Predictions of a model fitted to DFT for possibly hypothetical materials (not calculations)

[ML-DFT-HSE06] La2MgNbTe6 (R-3, No. 148): predicted band gap = 0.7 eV
[ML-DFT-HSE06] RbNa(BrO3)2 (Pc, No. 7): predicted band gap = 5.9 eV